Throughout this document, values are a machine-learned model's estimates of what the named functional would produce, not calculations or measurements. Some random noise has been added.

For one Li atom in an interstitial position with Bi occupying one Cu site as its nearest neighbour in cuprite Cu2O, we find the surrogate HSE06 neutral-state binding energy to be about 0.73 eV.
Next is a complex of Pd at an interstitial site and Cl substituting for O at nearest-neighbour separation in wurtzite ZnO, where surrogate HSE06 puts the neutral complex binding energy at 0.0 eV.
[surrogate HSE06] The defect-defect binding energy for Fe occupying one Ti site and a single Mn interstitial side by side in anatase TiO2 (remark: all defects neutral) is about 3.9 eV.
The surrogate HSE06 result for the binding energy (energy released when two neutral defects form a neutral pair) of a pair of adjacent defects in Al2O3 (R-3c) comprising H at a site normally held by O and substitutional Zr on the Al site is about 3.4 eV.
In the surrogate HSE06 description of a single O vacancy next to the Al interstitial in Hf0.5Zr0.5O2 in hafnia's polar orthorhombic form, with Hf and Zr in alternate (001) planes, the neutral-pair binding energy (positive when the pair is more stable than its separate neutral parts) is 0.1 eV.
Within the surrogate HSE06 approximation, the binding energy for Li on the W sublattice next to a single H atom replacing S in bulk 2H-WS2 (remark: all defects neutral) takes the value 1.1 eV.
For reference, the surrogate HSE06 pair binding energy (energy of the isolated neutral defects minus that of the neutral pair) for the nearest-neighbour pair of a single Si atom replacing O and the Sc interstitial in fluorite CeO2 is 1.0 eV.
The surrogate HSE06 complex binding energy (sum of the two neutral formation energies minus that of the neutral pair) for the C_O substitutional defect next to Ni at a site normally held by In in In2O3 is 2.26 eV.
For reference, the surrogate HSE06 binding energy (separated minus paired, all defects neutral) for GaP with W on the Ga sublattice sitting right next to interstitial Zr is 1.5 eV.
For reference, the surrogate HSE06 neutral-pair binding energy (positive when the pair is more stable than its separate neutral parts) for Ga substituting for Cu with substitutional Si on the Cu site as its nearest neighbour in cuprite Cu2O is about 1.8 eV.
Result for P at a site normally held by O with one Ru atom in an interstitial position as its nearest neighbour in TiO2 (I41/amd), surrogate HSE06 level, neutral complex binding energy: about 2.62 eV.
The entry for the 1NN complex of Ba at a site normally held by In with a single Zn vacancy in crystalline InGaZnO4, with Ga and Zn ordered in rows records the surrogate HSE06 neutral-state binding energy as -0.23 eV.
The pair stabilization energy (energy saved by combining two neutral defects into a neutral complex) obtained with surrogate HSE06 for an interstitial Fe atom and one In atom in place of a host Y atom in adjacent positions in the Y2O3 (Ia-3) lattice is 1.3 eV.
The surrogate HSE06 value of the binding energy (cost of moving the two defects far apart, all species neutral) for Mo at an interstitial site directly beside one Fe atom in an interstitial position in bixbyite Sc2O3 is -0.2 eV.
The surrogate HSE06 pairwise binding energy for the first-neighbour pair formed by the vanadium interstitial and P on the O sublattice in bixbyite Y2O3 (remark: all defects neutral) is about 4.5 eV.
